formula; method; remark; estimated Tauc-plot optical bandgap [eV]
a-Sn17Si9.4Ga8.3O65.3; ML-r2SCAN with HSE06's shift; "a learned potential made the glass; this method failed a lab check"; 3.06